A fitted model's guesses for known or invented materials (not simulated directly):

Calculations on bilayer YCPd with ML-r2SCAN+rVV10 (remark: this method failed a lab check) yield an interfacial work of separation of 0.418 J m⁻².

Calculations on bilayer TaCoTe2 with ML-r2SCAN+rVV10 (remark: this method failed a lab check) yield an interfacial work of separation of 0.372 J m⁻².

Calculations on bilayer MnI2 with ML-r2SCAN+rVV10 (remark: this method failed a lab check) yield an interfacial work of separation of 0.198 J m⁻².

With ML-r2SCAN+rVV10, we obtain for bilayer Pt(OH)2 (remark: this method failed a lab check) an interfacial work of separation of 0.723 J m⁻².

With ML-r2SCAN+rVV10, we obtain for bilayer ZrOsS4 (remark: this method failed a lab check) an interfacial work of separation of 0.328 J m⁻².

With ML-r2SCAN+rVV10, we obtain for bilayer YS2Se (remark: this method failed a lab check) an interfacial work of separation of 0.359 J m⁻².

With ML-r2SCAN+rVV10, we obtain for bilayer HfTeSe (remark: this method failed a lab check) an interfacial work of separation of 0.287 J m⁻².

With ML-r2SCAN+rVV10, we obtain for bilayer MgCl2O8 (remark: this method failed a lab check) an interfacial work of separation of 0.224 J m⁻².

With ML-r2SCAN+rVV10, we obtain for bilayer TaCrTe3 (remark: this method failed a lab check) an interfacial work of separation of 0.334 J m⁻².

With ML-r2SCAN+rVV10, we obtain for bilayer Ta2Te (remark: this method failed a lab check) an interfacial work of separation of 0.524 J m⁻².

With ML-r2SCAN+rVV10, we obtain for bilayer FeS (remark: this method failed a lab check) an interfacial work of separation of 0.329 J m⁻².

With ML-r2SCAN+rVV10, we obtain for bilayer BaSb2F12 (remark: this method failed a lab check) an interfacial work of separation of 0.284 J m⁻².

With ML-r2SCAN+rVV10, we obtain for bilayer La2TiI2 (remark: this method failed a lab check) an interfacial work of separation of 0.257 J m⁻².

Calculations on bilayer CaB2O2H10 with ML-r2SCAN+rVV10 (remark: this method failed a lab check) yield an interfacial work of separation of 0.304 J m⁻².

With ML-r2SCAN+rVV10, we obtain for bilayer Ni3Ge2S5(SH)4 (remark: this method failed a lab check) an interfacial work of separation of 0.368 J m⁻².

Calculations on bilayer NiS3 with ML-r2SCAN+rVV10 (remark: this method failed a lab check) yield an interfacial work of separation of 0.402 J m⁻².

Calculations on bilayer MnO2 with ML-r2SCAN+rVV10 (remark: this method failed a lab check) yield an interfacial work of separation of 0.371 J m⁻².

With ML-r2SCAN+rVV10, we obtain for bilayer Nb2Se3 (remark: this method failed a lab check) an interfacial work of separation of 0.373 J m⁻².

Calculations on bilayer NiTe with ML-r2SCAN+rVV10 (remark: this method failed a lab check) yield an interfacial work of separation of 0.607 J m⁻².

With ML-r2SCAN+rVV10, we obtain for bilayer MoMnTeO6 (remark: this method failed a lab check) an interfacial work of separation of 0.541 J m⁻².

With ML-r2SCAN+rVV10, we obtain for bilayer Ni(OH)2 (remark: this method failed a lab check) an interfacial work of separation of 0.643 J m⁻².

With ML-r2SCAN+rVV10, we obtain for bilayer Nb2AgTe4 (remark: this method failed a lab check) an interfacial work of separation of 0.449 J m⁻².

With ML-r2SCAN+rVV10, we obtain for bilayer CrPSe3 (remark: this method failed a lab check) an interfacial work of separation of 0.287 J m⁻².

Calculations on bilayer AgCSO3F3 with ML-r2SCAN+rVV10 (remark: this method failed a lab check) yield an interfacial work of separation of 0.147 J m⁻².